Surrogate-model predictions

{"formula": "monoclinic HfO2", "sg": "P21/c", "case": "nearest-neighbor pair of a Ni_i interstitial and a copper interstitial", "xc": "ML-predicted HSE06", "remark": "shallow levels aren't counted", "position of the -1/-2 level above the VBM [eV]": 5.5}
{"formula": "monoclinic ZrO2", "case": "Cl_O-W_Zr pair", "xc": "surrogate HSE06", "remark": "shallow levels aren't counted", "ε(+2/+1) − E_V [eV]": 3.18}
{"formula": "cubic CaF2", "case": "complex of B in place of one Ca atom and a Li interstitial", "xc": "surrogate HSE06", "remark": "shallow levels aren't counted", "ε(-2/-3) − E_V [eV]": 9.38}
{"formula": "4H-SiC", "case": "substitutional Cl on the C site with interstitial N as its nearest neighbour", "xc": "ML-HSE06", "remark": "shallow levels aren't counted", "0/-1 level relative to the VBM [eV]": 2.93}